To the reader: each result here is what a machine-learned model estimates the named functional would give, not a calculation or measurement. Some random noise has been added.

In the case of the (S(C) + Nᵢ) complex in cubic diamond (C), the association energy (neutral defects, positive means attraction) from estimated DFT-HSE06 is 3.42 eV.
The estimated DFT-HSE06 functional places the binding energy (positive if they attract) (between neutral defects) for interstitial Ni paired with H on the Se site in 2H-tungsten diselenide at 0.9 eV.
When interstitial N next to interstitial Nb in zinc-blende ZnSe (F-43m) is treated with estimated DFT-HSE06, the binding energy of the complex (neutral pair from neutral constituents, positive = bound) is 5.1 eV.
For the binding energy (positive if they attract) (between neutral defects) for Ag on Al's site next to Ta on Al's site in zinc-blende AlAs (F-43m), the estimated DFT-HSE06 value is 2.1 eV.
For the binding energy (energy cost of separating the pair) for neutral defects for a complex of substitutional hydrogen on the nitrogen site and interstitial scandium in BN (#216), the estimated DFT-HSE06 value is about 6.7 eV.
For interstitial Mn next to interstitial Mo in zinc-blende AlAs (F-43m), the binding energy Eb for neutral defects (energy cost of separating the pair) expected from estimated DFT-HSE06 is 1.4 eV.
The predicted association energy (isolated defects minus complex) for neutral defects for interstitial Cu next to interstitial N in HfZrO4 (Pc, an ordered alloy), using estimated DFT-HSE06, is 4.1 eV.
Note on the (Nᵢ + B_Al) complex in alpha-aluminum(III) oxide: association energy (neutral defects, energy released on pairing) with estimated DFT-HSE06 is about 1.74 eV.
Method: estimated DFT-HSE06; property: complex binding energy (> 0 is attractive) for neutral pair from neutral constituents; structure: Cl on O's site next to Ti on Sc's site in cubic Sc2O3 (Ia-3); value: 1.06 eV.
If you need the binding energy (energy cost of separating the pair) for neutral pair from neutral constituents for Ca on Ga's site next to F on As's site in zinc-blende GaAs (F-43m), estimated DFT-HSE06 gives 2.7 eV.
In the case of the arsenic-platinum pair (As(Ge)–Pt(Ge)) in rutile germanium dioxide (No. 136), the binding energy (positive if they attract) (between neutral defects) from estimated DFT-HSE06 is 2.8 eV.
[estimated DFT-HSE06] The binding energy of the complex (neutral pair from neutral constituents, positive = bound) for interstitial H next to interstitial Li in wurtzite GaN (P63mc) is 1.4 eV.
The binding energy (positive if they attract) (between neutral defects) obtained with estimated DFT-HSE06 for the V_B–P_B pair in boron nitride (F-43m) is 5.8 eV.
If you need the binding energy (positive if they attract) (between neutral defects) for a nearest-neighbor Y_Ga–Sc_Ga pair in 3C-gallium phosphide, estimated DFT-HSE06 gives 0.69 eV.
The association energy for neutral defects (> 0 is attractive) for Hf on Al's site next to interstitial Ni in wurtzite AlN (P63mc), according to estimated DFT-HSE06, is about 0.6 eV.
